Estimates from a network trained on simulations for possibly hypothetical materials (not simulated directly).

Calculations on tetragonal AlInSrTe4 (space group No. 125) (calculated at 300 K) with ML-r2SCAN+rVV10 yield an isotopically pure lattice thermal conductivity of 1.67 W/(m K). Calculations on monoclinic C15H14N2O5W (space group No. 4) with ML-r2SCAN+rVV10 yield an effective hole mass of 9.7 m_e. With ML-r2SCAN, we obtain for orthorhombic In2Mg2O5 (space group No. 46) a formation energy of -2.21 eV/atom. Calculations on AlCu/amorphous HfO2 with ML-r2SCAN (remark: a learned potential made the glass) yield a work of adhesion Wad for rigid separation of 1.90 J/m².